Estimated by a model fitted to DFT

α-alumina (space group R-3c, rhombohedral), iron at the aluminum position paired with a hydrogen interstitial defect (Fe_Al–H_i) by estimated HSE06 => pairing energy for (Fe_Al-H_i)^2+ from Fe_Al^+ + H_i^+ (> 0 is attractive) -0.21 eV
diamond cubic Si (space group Fd-3m), Ag on Si's site next to Re on Si's site by ML-HSE06 => pairing energy for (Ag_Si-Re_Si)^+ from Ag_Si^0 + Re_Si^+ (> 0 is attractive) 2.04 eV
m-hafnium oxide, lutetium at the hafnium position paired with a cobalt interstitial defect (Lu_Hf–Co_i) by ML-predicted HSE06 => pairing energy for EF at the CBM (> 0 is attractive) 0.02 eV
Si2N2O (space group Cmc21), Ga on O's site next to a vacancy of N by ML-estimated HSE06 => pairing energy for (Ga_O-V_N)^2+ from Ga_O^+ + V_N^+ (> 0 is attractive) 0.9 eV
monoclinic gallium oxide, cadmium at the gallium position paired with titanium at the gallium position (Cd_Ga–Ti_Ga) by ML-HSE06 => pairing energy for (Cd_Ga-Ti_Ga)^2+ from Cd_Ga^+ + Ti_Ga^+ (> 0 is attractive) -0.07 eV
wurtzite aluminum nitride, calcium at the aluminum position paired with cadmium at the aluminum position (Ca_Al–Cd_Al) by surrogate HSE06 => pairing energy for (Ca_Al-Cd_Al)^2- from Ca_Al^- + Cd_Al^- (> 0 is attractive) -0.57 eV
2H-molybdenum disulfide, tantalum at the molybdenum position paired with an iron interstitial defect (Ta_Mo–Fe_i) by ML-predicted HSE06 => pairing energy for (Ta_Mo-Fe_i)^0 from Ta_Mo^- + Fe_i^+ (> 0 is attractive) 0.53 eV
zinc-blende ZnSe (space group F-43m, cubic), phosphorus at the selenium position paired with a nitrogen interstitial defect (P_Se–N_i) by ML-HSE06 => pairing energy for (P_Se-N_i)^2+ from P_Se^+ + N_i^+ (> 0 is attractive) 1.61 eV